# Values estimated by a neural network for materials that may not exist (not simulated directly)

Formula & Symmetry & System & Method & Remark & Result \\
\hline
AgInMg$_2$Se$_4$ & I$\bar{4}$2m & - & ML-r²SCAN & - & directionally averaged lattice thermal conductivity κ$_l$ at 300 K for a monoisotopic composition (Peierls–Boltzmann equation, r2SCAN) 2.4 W/m-K \\
NSTa & R$\bar{3}$m & - & ML-HSE & - & predicted E$_g$ 1.4 eV \\
Ca$_2$O$_7$Sn$_2$ & P$\bar{1}$ & - & ML-r2SCAN+U and HSE06 & - & high-frequency dielectric constant ε$_∞$ 3.4 \\
BaCGeN$_2$O$_2$ & Cm & - & ML-PBE0 & - & predicted E$_g$ 5.7 eV \\
W7MoSe16 & P-6m2 & F on Se's site & ML-r2SCAN+rVV10 with HSE06 band edges & further charges may be stable & (+1/0) defect level above the top of the valence band 0.6 eV \\
monoclinic Cu$_6$Sn$_5$(001) on rhombohedral BaTiO$_3$(11$\bar{2}$0) & - & - & ML-r2SCAN+rVV10 & this method failed a lab check & ideal work of separation 0.9 J m-2 \\
CCuF$_4$ & P2$_1$/c & - & ML-r²SCAN & - & conduction-band effective mass 7 m_e \\
SbZr$_3$ & Cmcm & - & ML-r2SCAN+D4 & - & B$_0$ 109 GPa \\